Predictions of a model fitted to DFT for materials that may not exist.

Task: estimate the ML-r2SCAN result for OsNiLa [P4₂/mmc].
Answer: dielectric loss factor ε″ at 633 nm wavelength 27.7

Task: estimate the ML-r2SCAN result for Hf2Ga [Fm-3m].
Answer: dielectric loss factor ε″ at 633 nm wavelength 15.8

Task: estimate the ML-r2SCAN result for W2ReRh3 [P2/m].
Answer: dielectric loss factor ε″ at 633 nm wavelength 36.7

Task: estimate the ML-r2SCAN result for Zr5GaSn3 [P63/mcm].
Answer: dielectric loss factor ε″ at 633 nm wavelength 20.2

Q: What does ML-r2SCAN give for Nb3V2C [P4132]?
A: The dielectric loss factor ε″ at 633 nm wavelength is 32.2.

Task: estimate the ML-r2SCAN result for LiMgPdSb [F-43m].
Answer: dielectric loss factor ε″ at 633 nm wavelength 13.3

Q: What does ML-r2SCAN give for ZnRuLa [P4/nmm]?
A: The dielectric loss factor ε″ at 633 nm wavelength is 23.8.

Q: What does ML-r2SCAN give for Ni₃FeZnAlBa [P1]?
A: The dielectric loss factor ε″ at 633 nm wavelength is 18.1.